Crystal & Symmetry & System & Functional & Remark & Result \\
\hline
Immm K$_{2}$PtS$_{2}$(001)/Fd$\bar{3}$m MgAl$_{2}$O$_{4}$(100) & - & - & ML-r2SCAN+rVV10 with HSE06 band edges & - & VBM of the film relative to the substrate 3.9 eV \\
amorphous HfSiO$_{4}$ covered by crystalline SnWC$_{2}$ & - & - & ML-r²SCAN & a learned potential made the glass; this method failed a lab check & eWF 4.6 eV \\
amorphous La62Si38 oxynitride with 33% N & - & - & ML-r²SCAN & a learned potential made the glass & predicted E$_{g}$ including tail states 3.0 eV \\
Rh(111) on LaGaO3(010) (orthorhombic perovskite structure) & - & - & ML-r2SCAN+rVV10 with HSE06 band edges & - & φ$_{Bn}$ 3.1 eV \\
PbHfO3/PbHf0.75Sn0.25O3 on CaZr0.75Hf0.25O3(001) & - & - & an ML model of a dielectric-dependent hybrid + SOC & this method failed a lab check & CBM of the second layer relative to the first layer -0.2 eV \\
Ni$_{2}$B/CdTe(110) contact & - & - & ML-r²SCAN & - & interface energy E$_{int}$ 1.4 J/m² \\
Pnma LaAsTe(100) contacted by Fm$\bar{3}$m YSb(100) & - & - & ML-r2SCAN+rVV10 with HSE06 band edges & this method failed a lab check & φ$_{Bn}$ 0.5 eV \\
monoclinic Sb$_{2}$SiS$_{5}$ & P2$_{1}$/c & - & ML-HSE06 & - & predicted bandgap energy 2.6 eV \\
monoclinic Ta$_{5}$AuMg & Pm & - & ML-r²SCAN & - & predicted bandgap energy 0.0 eV \\
hexagonal V$_{2}$TcC & P6$_{3}$/mmc & neutral carbon monovacancy, C-rich regime & ML-r²SCAN & - & defect formation enthalpy ΔH$_{f}$ 2.2 eV \\
VB$_{2}$/GaP(001) contact & - & - & ML-r²SCAN & - & interface energy E$_{int}$ 1.6 J/m² \\
PbTb2Se4 & P2/m & (001) surface & ML-r²SCAN & - & F adsorption energy (r2SCAN) 0.3 eV \\